Sc3RhO [C2/m] was studied in ML-r2SCAN, where its reflectivity for light of wavelength 633 nm equals 45.1 %. Mn2BeO3 [Cmc21] (at 300 K) was studied in ML-r2SCAN, where its anharmonic phonon linewidth as a percentage of phonon frequency (weighted by heat capacity) equals 1.62.